AgAuIn2S4 (Fmm2) by ML-r2SCAN + spin-orbit coupling => magnitude of the valence-band spin splitting 5.4 meV
Sb₂O₂(C₄O₄) (C2/m) by ML-r2SCAN + spin-orbit coupling => magnitude of the valence-band spin splitting 0.0 meV
CaPtGe2O7 (C2) by ML-r2SCAN + spin-orbit coupling => magnitude of the valence-band spin splitting 31.0 meV
radium silver oxide RaAg₂O₂ (I4₁/amd) by ML-r2SCAN + spin-orbit coupling => magnitude of the valence-band spin splitting 0.0 meV
actinium aluminum telluride Ac₃AlTe₆ (Cmc2₁) by ML-r2SCAN + spin-orbit coupling => magnitude of the valence-band spin splitting 0.4 meV
RuTi₂(P₂O₇)₃ (P2₁/c) by ML-r2SCAN + spin-orbit coupling => magnitude of the valence-band spin splitting 0.0 meV
lead tantalum sulfide PbTa₄S₁₁ (R32) by ML-r2SCAN + spin-orbit coupling => magnitude of the valence-band spin splitting 2.6 meV
K₂Pt(GeN)₄ (P2₁/c) by ML-r2SCAN + spin-orbit coupling => magnitude of the valence-band spin splitting 0.0 meV
MgSO4 (Pnma) by ML-r2SCAN + spin-orbit coupling => magnitude of the valence-band spin splitting 0.0 meV
Rb₂ZrTeS₂ (Cmcm) by ML-r2SCAN + spin-orbit coupling => magnitude of the valence-band spin splitting 0.0 meV
cesium mercury chloride Cs₂Hg₃Cl₈ (C2/m) by ML-r2SCAN + spin-orbit coupling => magnitude of the valence-band spin splitting 0.0 meV
B₁₂F₆Br₄ (C2/c) by ML-r2SCAN + spin-orbit coupling => magnitude of the valence-band spin splitting 0.0 meV
CdH₈C₁₆N₈O₇ (P2₁/c) by ML-r2SCAN + spin-orbit coupling => magnitude of the valence-band spin splitting 0.0 meV
Ca₃Te₂Se (P-3m1) by ML-r2SCAN + spin-orbit coupling => magnitude of the valence-band spin splitting 0.0 meV
francium sodium yttrium chloride Fr₂NaYCl₆ (P2₁/m) by ML-r2SCAN + spin-orbit coupling => magnitude of the valence-band spin splitting 0.0 meV
sodium rubidium tungsten selenide NaRbWSe₄ (P2₁/m) by ML-r2SCAN + spin-orbit coupling => magnitude of the valence-band spin splitting 0.0 meV
rubidium thallium rhodium fluoride RbTl₂Rh₃F₁₂ (R-3m) by ML-r2SCAN + spin-orbit coupling => magnitude of the valence-band spin splitting 0.0 meV
LaLi(SO4)2 (Pna21) by ML-r2SCAN + spin-orbit coupling => magnitude of the valence-band spin splitting 0.0 meV
La2YMgO5Cl (P21/c) by ML-r2SCAN + spin-orbit coupling => magnitude of the valence-band spin splitting 0.0 meV
calcium gallium phosphide Ca₃GaP₃ (P6₃/m) by ML-r2SCAN + spin-orbit coupling => magnitude of the valence-band spin splitting 0.0 meV
intermetallic Na₁₄Zn₇Sn₈Os (Cmcm) by ML-r2SCAN + spin-orbit coupling => magnitude of the valence-band spin splitting 0.0 meV
tin selenide (P3₂21) by ML-r2SCAN + spin-orbit coupling => magnitude of the valence-band spin splitting 61.5 meV
C₁₆H₁₅N₂Ca₃P (P-1) by ML-r2SCAN + spin-orbit coupling => magnitude of the valence-band spin splitting 0.0 meV
barium scandium indium nitride Ba₆ScIn₃N₈ (P1) by ML-r2SCAN + spin-orbit coupling => magnitude of the valence-band spin splitting 1.1 meV